Rough figures, taken from calculations and perturbed at random

* θ-Al2O3, Al monovacancy next to one Hf atom in place of a host Al atom: approximate HSE06 0/-1 charge-state transition energy above the VBM 1.51 eV
* wurtzite GaN, Si on the Ga site beside substitutional C on the N sublattice: approximate HSE06 (+1/0) level measured from the valence band maximum 0.34 eV
* 2H-MoS2 in P63/mmc, first-neighbour pair formed by the N_S substitutional defect and substitutional Ti on the Mo site: approximate HSE06 -1/-2 charge-state transition energy above the VBM 1.24 eV
* hexagonal La2O3, nitrogen at an oxygen site paired with yttrium in place of one lanthanum atom: approximate HSE06 (remark: the host may rearrange around N_O–Y_La(+4); the host may rearrange around N_O–Y_La(+3)) transition level above valence band (+4/+3) 1.77 eV
* m-HfO2, Ca occupying one Hf site with one N atom in place of a host O atom as its nearest neighbour: approximate HSE06 +1/0 charge-state transition energy above the VBM 2.19 eV
* rhombohedral LaAlO3, missing La atom next to a V_O vacancy: approximate HSE06 transition level above valence band (0/-1) 0.84 eV
* monoclinic ZrO2 in P21/c, F_O-Si_Zr pair: approximate HSE06 +1/-1 level relative to the VBM 4.88 eV
* hafnon, HfSiO4, P on the Si sublattice immediately neighbouring Al on the Si sublattice: approximate HSE06 (remark: Al_Si–P_Si(-2) has rearranged away from the named sites) transition level above valence band (0/-2) 5.63 eV
* InGaZnO4 in P2/m, nearest-neighbour pair of substitutional Zn on the Ga site and the N_O substitutional defect, an ordered alloy: approximate HSE06 (remark: the host may rearrange around N_O–Zn_Ga(+4); N_O–Zn_Ga(+4) may not be converged; N_O–Zn_Ga(+3) may not be converged) transition level for +4/+3 relative to the VBM 0.69 eV
* 2H-WSe2 in P63/mmc, complex of Mo on the W site and P at a Se site: approximate HSE06 E(0/-1) − E_VBM -0.11 eV
* α-SnO, 1NN complex of a vacancy on the O sublattice with substitutional In on the Sn site: approximate HSE06 +1/-1 charge-state transition energy above the VBM 0.55 eV
* α-quartz SiO2 in P3221, carbon in place of one oxygen atom: approximate HSE06 -1/-2 level, VBM-referenced 5.5 eV
* 4H-SiC in P63mc, substitutional Cl on the C site as a nearest neighbour of P occupying one C site: approximate HSE06 (remark: at or just beyond a band edge in HSE06) -1/-2 ionization level above the VBM 2.8 eV
* 2H-WS2 in P63/mmc, extra, interstitial H atom: approximate HSE06 thermodynamic charge transition level (+1/0) from the valence band 1.23 eV
* cubic Y2O3, complex of Al on the Y site and a H_i interstitial: approximate HSE06 ε(+1/-1) above the valence band maximum 3.34 eV
* zinc-blende ZnS in F-43m, vacant sulfur site: approximate HSE06 0/-1 ionization level above the VBM 3.27 eV
* beta-Si3N4 in P63/m, P on Si's site next to a vacancy of N: approximate HSE06 (remark: P_Si–v_N can rearrange into a lower defect) (0/-3) level measured from the valence band maximum 4.54 eV
* wurtzite BeO, H_i-H_i complex: approximate HSE06 location of ε(0/-2) above the valence band edge 6.96 eV
* zinc-blende ZnSe, missing zinc atom: approximate HSE06 -1/-2 ionization level above the VBM 0.76 eV
* 2H-AlN, N vacancy as a nearest neighbour of O on the N sublattice: approximate HSE06 thermodynamic +2/+1 level above the valence band 3.23 eV
* monoclinic Ga2O3, C_O-Si_Ga complex: approximate HSE06 0/-1 ionization level above the VBM 3.66 eV
* zinc-blende SiGe in F-43m, Sn on Ge's site next to interstitial F, an ordered alloy: approximate HSE06 transition level above valence band (+1/-1) 0.67 eV
* rutile GeO2, As replacing a Ge atom paired with As at a Ge site: approximate HSE06 (remark: at or just beyond a band edge in HSE06) transition level for 0/-2 relative to the VBM 3.87 eV
* fluorite CaF2, La on the Ca sublattice next to one Na atom in place of a host Ca atom: approximate HSE06 E(0/-1) − E_VBM 9.02 eV
* cubic BN, complex of one Be atom in place of a host B atom and substitutional C on the N site at nearest-neighbour separation: approximate HSE06 thermodynamic charge transition level (0/-1) from the valence band 1.95 eV
* diamond cubic Si in Fd-3m, Au on Si's site next to Sn on Si's site: approximate HSE06 (remark: at or just beyond a band edge in HSE06) thermodynamic charge transition level (+2/+1) from the valence band -0.32 eV
* cuprite (Cu2O), Cl on O's site: approximate HSE06 (remark: the host may rearrange around Cl_O(-1)) +1/-1 level, VBM-referenced 1.18 eV
* zinc-blende GaP in F-43m, S_P-V_Ga complex: approximate HSE06 (remark: at or just beyond a band edge in HSE06) transition level above valence band (+1/0) -0.35 eV
* diamond-cubic Ge, empty Ge lattice site and S substituting for Ge side by side: approximate HSE06 E(0/-1) − E_VBM 0.14 eV
* zinc-blende CdTe, nearest-neighbor pair of the Cd vacancy and a V_Cd vacancy: approximate HSE06 (remark: v_Cd–v_Cd(0) can rearrange into a lower defect; the host may rearrange around v_Cd–v_Cd(0); v_Cd–v_Cd can rearrange into a lower defect) thermodynamic 0/-2 level above the valence band 0.82 eV
* HfZrO4 in Pc, fluorine at an oxygen site next to a zirconium vacancy, an ordered alloy: approximate HSE06 (remark: F_O–v_Zr can rearrange into a lower defect) thermodynamic -1/-3 level above the valence band 1.41 eV